Machine-learning estimates, not calculations

With ML-estimated r2SCAN+rVV10, we obtain for Cmcm TaB(111) on R-3m SrSn2As2(0001) a work of separation per unit area of 1.51 J m⁻². With ML-estimated r2SCAN+rVV10, we obtain for P-3m1 Ni2In3(10-10) on Fm-3m Al(111) a work of separation per unit area of 2.42 J m⁻². With ML-estimated r2SCAN+rVV10, we obtain for zirconium(0001) deposited on cobalt monosilicide (110) (remark: this method has passed no lab check, and failed one on pairs that react) an interface separation energy of 3.9 J m⁻². With ML-estimated r2SCAN+rVV10, we obtain for P63/mmc ScTe(10-10) on P-6m2 MoP(10-11) a work of separation per unit area of 1.49 J m⁻². With ML-estimated r2SCAN+rVV10, we obtain for a film of rhombohedral bismuth telluride (0001) on tetragonal silver gallium telluride (101) a work of separation per unit area of 0.24 J m⁻². Calculations on a film of cubic cadmium oxide (100) on cubic beryllium sulfide (100) with ML-estimated r2SCAN+rVV10 yield a work of separation per unit area of 1.96 J m⁻². With ML-estimated r2SCAN+rVV10, we obtain for P4/nmm InBi(001) on C2/m Nb2Se(001) a work of separation per unit area of 0.6 J m⁻². With ML-estimated r2SCAN+rVV10, we obtain for I4/mcm Cr5B3(001) on Fm-3m ScAs(100) a work of separation per unit area of 3.76 J m⁻². With ML-estimated r2SCAN+rVV10, we obtain for a film of tetragonal titanium diantimonide (101) on rhombohedral RbDyO₂(0001) (remark: this method failed a lab check: work of separation) a work of separation per unit area of 0.32 J m⁻². Calculations on potassium(110) deposited on tetragonal zirconia-type hafnium oxide (001) with ML-estimated r2SCAN+rVV10 (remark: this method failed a lab check: a work of adhesion's change between two substrates) yield an interface separation energy of 0.76 J m⁻². Calculations on P42/mnm RuO2(101) on Fm-3m Au(111) with ML-estimated r2SCAN+rVV10 yield a work of separation per unit area of 1.02 J m⁻². Calculations on a film of cubic tantalum carbide (100) on cubic thorium monotelluride (100) with ML-estimated r2SCAN+rVV10 yield a work of separation per unit area of 2.76 J m⁻². With ML-estimated r2SCAN+rVV10, we obtain for platinum(111) deposited on scandium nitride (001) (remark: this method failed its lab check) an interface separation energy of 2.18 J m⁻². Calculations on Pm-3m NdZn(100) on P-421c Pd4S(001) with ML-estimated r2SCAN+rVV10 yield a work of separation per unit area of 4.03 J m⁻². With ML-estimated r2SCAN+rVV10, we obtain for a film of cubic cesium hexachlorostannate (100) on cubic lithium chloride (100) a work of separation per unit area of 0.19 J m⁻². Calculations on CuPd(110) deposited on hafnium monosilicide (210) with ML-estimated r2SCAN+rVV10 (remark: this method has passed no lab check, and failed one on pairs that react) yield an interface separation energy of 3.64 J m⁻².